Estimates, from a fitted model

For each compound: ML-estimated heat of formation [eV atom⁻¹]; ML-estimated bulk modulus [gigapascals]; ML-estimated Debye temperature [kelvins]; ML-estimated atomic volume [Å³]
Au₁₁Hf₂₁ is -0.43, 142, 251, 20.1
Sb₃Ag₁₁S₁₃ is -0.17, 34.5, 163, 22.9
PH₄Cl is -0.32, 11.0, 273, 13.26
ErScO₃ is -3.94, 177, 512, 12.17
BaC₆O₁₃ [R3̄, No. 148] is -1.65, 19.3, 263, 13.39
Co₃Ag [P6₃/mmc, No. 194] is 0.15, 151, 340, 12.59
LiBH₂O₅C is -1.84, 30.5, 473, 9.25
Ti(SO₃)₂ [P2₁/c, No. 14] is -1.90, 23.5, 328, 13.87
Sc₅P₃ is -1.39, 99, 459, 18.88
Nd2P [I4/mcm] is -1.16, 68, 260, 26.2
Cu₃Si₂ is -0.07, 128, 399, 13.04
Sr₆ZnFe₈O₁₉ is -2.32, 131, 441, 12.77
La₃V₂O₆ is -3.24, 130, 400, 13.76
Mn8Cd21 is 0.04, 63, 227, 19.51
Sc4Ge23Ni6 is -0.36, 104, 358, 16.51
Gd₂Ti₂Se₂O₅ is -3.07, 106, 347, 15.88
Sc₂P₃Ir₁₀ is -0.65, 259, 281, 14.41
Cu₀.₉₈Pt₀.₀₂AsO₅.₅H₄ is -1.13, 41.3, 383, 9.76
Sr₅P₄ is -1.25, 48.0, 276, 27.7
ErHCl₄ is -1.94, 21.0, 182, 24.0
La₂S₃N₆ is -0.61, 49.6, 306, 17.16
Rb₄Mg₃F₁₀ is -3.51, 58, 405, 14.91
GeAs2Se4 is -0.20, 31.9, 213, 24.0
Rh₂MnIn is -0.50, 167, 287, 15.24